Estimates for ideal, clean interfaces

Formula; Functional; Remark; Work of separation [J/m²]
YAlO₃(001) (orthorhombic perovskite structure) with a Sr(001) overlayer; surrogate r2SCAN+rVV10; this method failed a lab check: a work of adhesion's change between two substrates; 0.86
hexagonal LiPd(101̄0)/orthorhombic TiSi(110) junction; surrogate r2SCAN+rVV10; -; 3.05